Machine-learning estimates, not calculations

- NiSb(10-10) [P6_3/mmc]/Nb3Te4(10-10) [P6_3/m] interface: estimated r²SCAN+rVV10 work of separation 1.02 J/m²
- Ru5Si3(010) [Pbam]/SrTiO3(100) [Pm-3m] interface: estimated r²SCAN+rVV10 (remark: this method failed a lab check: work of separation) work of separation 1.78 J/m²
- ZnP2(001) [P4_32_12]/Ge(100) [Fd-3m] interface: estimated r²SCAN+rVV10 work of separation 0.9 J/m²
- Mo2B(101) [I4/mcm]/NiGe(001) [Pnma] interface: estimated r²SCAN+rVV10 work of separation 3.78 J/m²
- F-43m SiC(110) on I-42m Cu2CdSiTe4(110): estimated r²SCAN+rVV10 work of separation 1.1 J/m²
- AuZn(100) [Pm-3m]/Sr3P4(110) [Fdd2] interface: estimated r²SCAN+rVV10 (remark: this method failed a lab check: work of separation) work of separation 1.39 J/m²
- Hf(0001)/rock salt-structured MgO(110) interface: estimated r²SCAN+rVV10 (remark: this method failed a lab check: a work of adhesion's change between two substrates) work of separation 2.3 J/m²
- NbIr3(100) [Pm-3m]/InAs(100) [F-43m] interface: estimated r²SCAN+rVV10 (remark: this method failed a lab check: work of separation) work of separation 3.53 J/m²